# Output of a DFT surrogate for materials that may not exist (not calculations)

With ML-r²SCAN, we obtain for Ag2Se3Ti (space group C2/m, monoclinic) (calculated at 300 K) an isotopically pure lattice thermal conductivity of 0.69 W/(m K).
With ML-r2SCAN+rVV10, we obtain for Al15P11Si3 (space group Pmm2, orthorhombic) (calculated at 300 K) an isotopically pure lattice thermal conductivity of 28.7 W/(m K).
With ML-r2SCAN+U, we obtain for CaFeO12P3Ti (space group R3c, rhombohedral) (calculated at 300 K) an isotopically pure lattice thermal conductivity of 1.83 W/(m K).
With ML-r²SCAN, we obtain for Al2As4MgSi (space group I-4, tetragonal) (calculated at 300 K) an isotopically pure lattice thermal conductivity of 33 W/(m K).
Calculations on Mg3S3Cl4 (space group Cm) (temperature: 300) with ML-r²SCAN yield a mean lattice thermal conductivity with one isotope of each element at 300 K by the Boltzmann equation in r2SCAN of 2.85 W/(m K).
Calculations on Cs3LiSiAgAs3 (space group Cc) (temperature: 300) with ML-r²SCAN yield a mean lattice thermal conductivity with one isotope of each element at 300 K by the Boltzmann equation in r2SCAN of 0.46 W/(m K).
Calculations on Sr2Mg2P2O (space group I4/mmm) with ML-r2SCAN+rVV10 yield a mean lattice thermal conductivity with one isotope of each element at 300 K by the Boltzmann equation in r2SCAN of 7.4 W/(m K).
Calculations on Co2Mn4O11 (space group P-3m1, trigonal) (calculated at 300 K) with ML-r²SCAN yield an isotopically pure lattice thermal conductivity of 47 W/(m K).
With ML-r2SCAN+U, we obtain for MoO7RbRe (space group I4mm, tetragonal) (calculated at 300 K) an isotopically pure lattice thermal conductivity of 0.96 W/(m K).
Calculations on Ti2GeO6 (space group Cc) (at 300 K) with ML-r²SCAN yield an isotopically pure lattice thermal conductivity of 3.8 W/(m K).
With ML-r²SCAN, we obtain for LiScTe2 (space group Fm-3m, cubic) (calculated at 300 K) an isotopically pure lattice thermal conductivity of 2.91 W/(m K).
With ML-r²SCAN, we obtain for Al2S4Sr (space group P2_1/c, monoclinic) a mean lattice thermal conductivity with one isotope of each element at 300 K by the Boltzmann equation in r2SCAN of 1.19 W/(m K).
With ML-r²SCAN, we obtain for NdO3Rh (space group Pnma, orthorhombic) (calculated at 300 K) an isotopically pure lattice thermal conductivity of 7.4 W/(m K).
Calculations on AlSnS3 (space group R-3) with ML-r2SCAN+rVV10 yield a mean lattice thermal conductivity with one isotope of each element at 300 K by the Boltzmann equation in r2SCAN of 5.7 W/(m K).
With ML-r2SCAN+rVV10, we obtain for ordered Sr0.5Ca0.5Se (space group P4/nmm, tetragonal) (temperature: 300) a mean lattice thermal conductivity with one isotope of each element at 300 K by the Boltzmann equation in r2SCAN of 9.9 W/(m K).
With ML-r²SCAN, we obtain for Zn3Cu5Ni2O10 (space group P3m1) (at 300 K) an isotopically pure lattice thermal conductivity of 14.0 W/(m K).
With ML-r²SCAN, we obtain for B3FMg5O9 (space group Pnma, orthorhombic) (calculated at 300 K) an isotopically pure lattice thermal conductivity of 9.8 W/(m K).
Calculations on ordered Rb0.4Na0.6LuO2 (space group R-3m, rhombohedral) (calculated at 300 K) with ML-r²SCAN yield an isotopically pure lattice thermal conductivity of 5.8 W/(m K).
With ML-r²SCAN, we obtain for Sr3Al4In2P12O42 (space group C2/c) (at 300 K) an isotopically pure lattice thermal conductivity of 1.63 W/(m K).
With ML-r2SCAN+rVV10, we obtain for As2K3Te4 (space group P2_1/c, monoclinic) (calculated at 300 K) an isotopically pure lattice thermal conductivity of 0.37 W/(m K).
With ML-r²SCAN, we obtain for Ga2S3 (space group Pnma, orthorhombic) a mean lattice thermal conductivity with one isotope of each element at 300 K by the Boltzmann equation in r2SCAN of 7.2 W/(m K).
With ML-r2SCAN+rVV10, we obtain for ordered AgTlTe0.5S1.5 (space group C2/c, monoclinic) a mean lattice thermal conductivity with one isotope of each element at 300 K by the Boltzmann equation in r2SCAN of 0.38 W/(m K).
Calculations on BaCuGe2P3 (space group P2_1/m, monoclinic) (calculated at 300 K) with ML-r²SCAN yield an isotopically pure lattice thermal conductivity of 1.61 W/(m K).
Calculations on MnInAlS4 (space group Imma) with ML-r2SCAN+rVV10 yield a mean lattice thermal conductivity with one isotope of each element at 300 K by the Boltzmann equation in r2SCAN of 5.6 W/(m K).